compound & space group & method & interband ε2 (0.75 eV) \\
\hline
monoclinic Y3Sc3Ta4Ge2 & Cm, No. 8 & ML-r2SCAN & 44.8 \\